Machine-learning estimates, not calculations

With ML-r2SCAN+rVV10, we obtain for a cubic zirconium nitride (100)/CsCl-type thallium chloride (110) junction (remark: this method failed a lab check: work of separation) a work of separation of 1 J/m². With ML-r2SCAN+rVV10, we obtain for I4/mmm Pa(110) on Fd-3m Si(100) (remark: this method failed a lab check: work of separation) a work of separation of 3.2 J/m². Calculations on a D03 LaMg3(110)/tetragonal titanium aluminide (001) junction with ML-r2SCAN+rVV10 yield a work of separation of 2.7 J/m². Calculations on a tetragonal CoPt(001)/cubic aluminum phosphide (110) junction with ML-r2SCAN+rVV10 (remark: this method failed a lab check: work of separation) yield a work of separation of 3 J/m². Calculations on a cubic Co2MnGa(100)/orthorhombic LaOS(201) junction with ML-r2SCAN+rVV10 (remark: this method failed a lab check: work of separation) yield a work of separation of 1.9 J/m². With ML-r2SCAN+rVV10, we obtain for a cubic ytterbium(110)/β-PbF2(111) junction (remark: this method failed a lab check: work of separation) a work of separation of 1.4 J/m². Calculations on CuAu(101) on Y-ended YB2(11−21) (aluminium diboride structure) with ML-r2SCAN+rVV10 (remark: this method has passed no lab check, and failed one on pairs that react) yield a work of separation of 2.5 J/m². Calculations on a trigonal tantalum hemicarbide (0001)/C40 tantalum digermanide (10-11) junction with ML-r2SCAN+rVV10 yield a work of separation of 4.2 J/m². With ML-r2SCAN+rVV10, we obtain for P-3m1 Co2AlSi2(11-20) on Fm-3m YSb(100) a work of separation of 1.8 J/m². Calculations on a tungsten(110) coating on O-terminated delafossite-structured PtCoO2(0001) with ML-r2SCAN+rVV10 (remark: this method has passed no lab check, and failed one on pairs that react) yield a work of separation of 4.2 J/m². Calculations on Pa-3 SrN2O6(110) on Fm-3m CeO2(110) with ML-r2SCAN+rVV10 yield a work of separation of 0.6 J/m². Calculations on an orthorhombic platinum digermanide (110)/hexagonal Mo2GaC(0001) junction with ML-r2SCAN+rVV10 yield a work of separation of 3.7 J/m².